Rough figures, taken from calculations and perturbed at random

BAs, Te substituting As and migrating via a As vacancy in charge state -2, zinc-blende
functional: approximate r2SCAN
remark: In r2SCAN the search met a form with two or more host atoms on other elements' sites, 8.0 eV under the path's top; The r2SCAN search in 64 sites also met a path whose top is at only about 7.8 eV; The program warned of excitonic_instability at the lowest form or on the highest hop, so an electronic state may not be the lowest
energy barrier for diffusion (excluding formation) (in all three dimensions): 8.99 eV

Si2N2O, Al_i in charge state +3, orthorhombic
functional: approximate r2SCAN
activation energy for migration (along [0 0 1]): 1.02 eV